Estimated by a model fitted to DFT

surrogate r2SCAN run on SiC, O(Si) diffusing via V(Si) in the -2 charge state, 4H finished: migration barrier = 6.18 eV
surrogate HSE06 run on monoclinic HfO2 in P21/c, P on Hf's site next to a vacancy of O (remark: shallow levels aren't counted) finished: 0/-1 level relative to the VBM = 4.25 eV
ML-predicted HSE06 run on anatase TiO2, V_Ti vacancy beside Ti at an O site finished: binding energy of the -2 complex = 2.75 eV
estimated HSE06 run on α-Al2O3, Br on O's site next to Zr on Al's site (remark: shallow levels aren't counted) finished: transition level for +1/0 relative to the VBM = 6.39 eV
ML-r2SCAN run on YOF in R-3m, interstitial Sb [+5], rhombohedral finished: hopping barrier for long-range diffusion = 2.99 eV
ML-HSE06 run on wurtzite GaN, Y-on-Ga substitution adjacent to Zn substituting for Ga (remark: shallow levels aren't counted) finished: ε(0/-1) above the valence band maximum = 0.4 eV
ML-predicted HSE06 run on monoclinic ZrO2 in P21/c, Mo substituting for Zr with a vacancy on the O sublattice as its nearest neighbour finished: equilibrium binding energy at mid-gap = -0.25 eV
estimated HSE06 run on B4 ZnO, F_O-Cr_i pair (remark: shallow levels aren't counted) finished: thermodynamic +4/+3 level above the valence band = 0.19 eV
surrogate HSE06 run on rutile GeO2 in P42/mnm, Mg on the Ge sublattice with one N atom in place of a host O atom as its nearest neighbour (remark: shallow levels aren't counted) finished: E(+2/+1) − E_VBM = 1.21 eV
estimated HSE06 run on zinc-blende SiGe in F-43m, one N atom in an interstitial position adjacent to a single P atom replacing Si, an ordered alloy finished: neutral complex dissociation energy = 1.26 eV
estimated HSE06 run on zinc-blende GaAs, Cl_As substitution paired with a Ge_Ga substitution finished: binding energy (positive if they attract) (between neutral defects) = 0.56 eV
ML-HSE06 run on InGaZnO4 in P2/m, Sc at a site normally held by In with a single P atom replacing O as its nearest neighbour, an ordered alloy finished: binding energy in the neutral charge state = 0 eV
estimated HSE06 run on hexagonal BN, Ga at a N site beside substitutional B on the N sublattice (remark: shallow levels aren't counted) finished: ε(0/-1) above the valence band maximum = 3.59 eV
surrogate HSE06 run on quartz (SiO2) in P3221, K in place of one Si atom next to P on the Si site (remark: shallow levels aren't counted) finished: transition level for +2/+1 relative to the VBM = 0.66 eV
ML-predicted HSE06 run on zircon-type ZrSiO4, Be_Zr-Ca_Zr complex (remark: shallow levels aren't counted) finished: position of the -1/-2 level above the VBM = 1.34 eV
ML-HSE06 run on β-Ga2O3 in C2/m, N_O-Ta_Ga pair (remark: shallow levels aren't counted) finished: +4/+3 level relative to the VBM = 0.33 eV